Surrogate-model predictions for real and hypothetical materials (not first-principles results):

crystal, space group, system, method, remark, result
W4N5, "C2/m, monoclinic", -, ML-DFT (r2SCAN), -, estimated VBM–CBM gap 0.0 eV
"TiB deposited on Si (001), with Zr segregation", -, -, ML-r2SCAN with HSE06 band edges, this method failed a lab check, n-type barrier height 0.3 eV
Al3Sc(111) on YAlO3(100) (orthorhombic perovskite structure), -, -, ML-r2SCAN+rVV10, this method failed a lab check, ideal work of separation (W_sep) 1.4 J m⁻²
Cd2Ca3K3O, "Cmcm, orthorhombic", -, ML-r2SCAN+rVV10, -, bulk modulus 15 GPa
YGa7N8, "Cm, monoclinic", "migration of the Ga vacancy, ion charge: 3, path: the easiest", ML-r2SCAN on a learned potential's paths, -, diffusion barrier 1.7 eV
S0.76As0.2Te0.04 glass, -, -, ML-r2SCAN+D3, a learned potential made the glass, E_form 0.0 eV/atom
Sr2RhTaO6, I4/m, W on Ta's site, ML-r2SCAN with HSE06 band edges, further charges may be stable, acceptor level (0/−1) above E_v 2.8 eV
Y2Te3, "Cmcm, orthorhombic", -, ML-hybrid DFT (HSE06), -, estimated VBM–CBM gap 0.6 eV
SrCaPbSe3, I4mm, -, ML-r2SCAN+rVV10, -, electron effective mass m* 0.25 mₑ
CuCr4SnSe8, R-3m, -, ML-DFT (r2SCAN), -, estimated VBM–CBM gap 0.0 eV
CdIn2Si4Se10, Immm, -, ML-DFT (r2SCAN), -, ε_elec from r2SCAN 6.4
HfN deposited on Cd2SeTe (110), -, -, ML-DFT (r2SCAN), -, specific interface energy γ_i 0.9 J m⁻²